Estimated by a model fitted to DFT

the Pt(001)–V-terminated SrVO3(001) interface was studied in ML-r²SCAN+rVV10 (remark: this method has passed no lab check, and failed one on pairs that react), where its work of separation equals 1.67 J/m^2.
Fm-3m CoSi2(110) on R-3c CaCO3(21-34) was studied in ML-r²SCAN+rVV10 (remark: this method failed a lab check: work of separation), where its work of separation equals 0.78 J/m^2.
Pca21 HfO2(110) on Fm-3m Cs2PbCl6(100) was studied in ML-r²SCAN+rVV10, where its work of separation equals 0.4 J/m^2.
Within ML-r²SCAN+rVV10, the cubic YNiBi(110)/trigonal BeF2(10-11) interface is found to have a work of separation of 0.99 J/m^2.
the cubic Ca(111)/cubic Fe4N(111) interface was studied in ML-r²SCAN+rVV10, where its work of separation equals 2.57 J/m^2.
Within ML-r²SCAN+rVV10, the tetragonal NbAs(101)/1T-PtTe2(0001) interface is found to have a work of separation of 0.99 J/m^2.
Within ML-r²SCAN+rVV10, the orthorhombic Nb3B4(001)/orthorhombic MgB4(101) interface (remark: this method failed a lab check: work of separation) is found to have a work of separation of 3.07 J/m^2.
Within ML-r²SCAN+rVV10, R-3m Ba2NF(01-12) on Pm-3m CsPbF3(110) is found to have a work of separation of 0.31 J/m^2.
Within ML-r²SCAN+rVV10, the face-centered cubic Pt(111)/hexagonal CuAlO2(11-20) interface (remark: this method failed a lab check: work of separation) is found to have a work of separation of 1.69 J/m^2.
the hexagonal Ho(10-10)/orthorhombic IrGe(011) interface was studied in ML-r²SCAN+rVV10, where its work of separation equals 4.1 J/m^2.
the hcp Er(10-11)/cubic HfO2(111) interface was studied in ML-r²SCAN+rVV10 (remark: this method failed a lab check: work of separation), where its work of separation equals 2.15 J/m^2.
P43212 SiO2(100) on R-3m Ge4As2Te7(0001) was studied in ML-r²SCAN+rVV10, where its work of separation equals 0.76 J/m^2.
the rhombohedral RbLaSe2(0001)/B1 NaI(100) interface was studied in ML-r²SCAN+rVV10, where its work of separation equals 0.13 J/m^2.
Within ML-r²SCAN+rVV10, the tetragonal TiSb2(101)/cubic SnTe(100) interface (remark: this method failed a lab check: work of separation) is found to have a work of separation of 0.87 J/m^2.
Within ML-r²SCAN+rVV10, the tetragonal Y2BiO2(001)/cubic V3Si(100) interface is found to have a work of separation of 2.64 J/m^2.
the marcasite-type NiSb2(010)/tetragonal Zr5Te4(110) interface was studied in ML-r²SCAN+rVV10, where its work of separation equals 1.02 J/m^2.
Within ML-r²SCAN+rVV10, the hexagonal TiB2(0001)/rhombohedral LaAlO3(10-11) interface (remark: this method failed a lab check: work of separation) is found to have a work of separation of 2.11 J/m^2.
Within ML-r²SCAN+rVV10, Pm-3m MgAg(110) on I-42d MgGeP2(110) (remark: this method failed a lab check: work of separation) is found to have a work of separation of 1.27 J/m^2.
Within ML-r²SCAN+rVV10, the α-Tl(0001)/tetragonal FePt(101) interface is found to have a work of separation of 2.01 J/m^2.
Within ML-r²SCAN+rVV10, the hexagonal NbSe2(0001)/tetragonal MoO2(001) interface is found to have a work of separation of 1.08 J/m^2.
P42/mnm RuO2(110) on I-42d CuBSe2(101) was studied in ML-r²SCAN+rVV10 (remark: this method failed a lab check: work of separation), where its work of separation equals 0.96 J/m^2.
Within ML-r²SCAN+rVV10, the rhombohedral NaNO3(0001)/hexagonal Na3P(0001) interface is found to have a work of separation of 0.54 J/m^2.
the tetragonal Pt3Ge(112)/rhombohedral NiS(02-21) interface was studied in ML-r²SCAN+rVV10, where its work of separation equals 2 J/m^2.
P63/mmc Tm(10-11) on C2/m TaTe2(20-1) was studied in ML-r²SCAN+rVV10, where its work of separation equals 2.22 J/m^2.